# Learned estimates of DFT results for known or invented materials (not first-principles results)

ML-r²SCAN+rVV10 with HSE06 band edges predicts that a sulfur self-interstitial (S_{i}) in trigonal calcium sulfide (P31) (remark: further charges may be stable) has an E(0/1+) - E_VBM of 0.44 eV.